- Ag2MgPt [P63/mmc, no. 194]: ML-r²SCAN ρ·λ 11.9 ×10⁻¹⁶ Ω m²
- B2PSiZr4 [P-6m2, no. 187]: ML-r²SCAN ρ·λ 17.6 ×10⁻¹⁶ Ω m²
- Co2NSr2V2 [C2/m, no. 12]: ML-r²SCAN ρ·λ 35.2 ×10⁻¹⁶ Ω m²
- Co2N3Na2Pd2Sr4 [P4, no. 75]: ML-r²SCAN ρ·λ 60.1 ×10⁻¹⁶ Ω m²